Neural-network predictions (not simulated directly).

According to ML-DFT-r2SCAN, O14STe4Y2 in R3m has a static dielectric constant of 12.0.
According to ML-r2SCAN+U+rVV10 and HSE06, Cl6H8Mn2NP in C2/c has a static dielectric constant of 6.54.
According to ML-r2SCAN+U and HSE06, CoCrF6 in P-1 has a static dielectric constant of 6.7.
According to ML-r2SCAN+rVV10 and HSE06, Ce8H10MnN12 in P-1 has a static dielectric constant of 26.6.
According to ML-DFT-r2SCAN, Ba2F6O2 in P-1 has a static dielectric constant of 11.3.
At the ML-HSEsol level, CoLaN2 in P21/c shows a static dielectric constant of 30.7.
At the ML-DFT-r2SCAN level, Ca3InTe4Tl in P-3m1 shows a static dielectric constant of 20.5.
According to ML-r2SCAN and r2SCAN+rVV10, In3Ir5S12 in Imma has a static dielectric constant of 13.6.
At the ML-r2SCAN+U and HSE06 level, MgW4O12 in P1 shows a static dielectric constant of 44.6.
According to ML-r2SCANh, stannous tungstate (SnWO4) in P2/c has a static dielectric constant of 30.2.
At the ML-r2SCAN+U and HSE06 level, LaVO3 in P212121 shows a static dielectric constant of 24.5.
At the ML-r2SCAN and HSE06 level, CoSeF in P2/m shows a static dielectric constant of 10.3.
According to ML-r2SCANh, Au7CuSc8Se14Te2 in Pnma has a static dielectric constant of 17.4.
At the ML-r2SCAN and r2SCAN+rVV10 level, AsCa2SbZn in Cmc21 shows a static dielectric constant of 17.2.
At the ML-r2SCAN+U and HSE06 level, Ag5O12V2 in P1 shows a static dielectric constant of 15.1.
According to ML-DFT-r2SCAN, beryllium silicon nitride (BeSiN2) in P41212 has a static dielectric constant of 8.1.
According to ML-DFT-r2SCAN, C7H16N2O4S in P-1 has a static dielectric constant of 3.97.
At the ML-r2SCAN+U and HSE06 level, CaMnO8Se2 in R-3 shows a static dielectric constant of 12.9.
According to ML-DFT-r2SCAN, BaN3TaZn in Cmcm has a static dielectric constant of 51.3.
At the ML-DFT-r2SCAN level, Al4H3LiO8 in Cm shows a static dielectric constant of 9.5.
According to ML-r2SCAN+U and HSE06, cesium tetrafluoromanganate(II) (Cs2MnF4) in I4/mmm has a static dielectric constant of 7.9.
According to ML-r2SCANh, ordered Mg0.25Zn0.75Se in I-42m has a static dielectric constant of 8.4.
At the ML-r2SCAN+U and HSE06 level, Ga4O7V in Cmc21 shows a static dielectric constant of 8.1.
According to ML-DFT-r2SCAN, CaFe2K3ScSe7 in P21/m has a static dielectric constant of 11.7.